Estimates from a network trained on simulations for known or invented materials (not calculations):

When the Ti vacancy in Rb2TiCl6 in Fm-3m is calculated with ML-DFT-HSE06 (remark: further charges may be stable), the transition level above valence band (+1/0) is 1.2 eV. When paired Bi-on-Ga and Ga-on-Bi antisites in pyroxene-type BiGaO3 (charge: 0) is calculated with ML-DFT-r2SCAN, the energy to exchange two nearby atoms is 1.8 eV.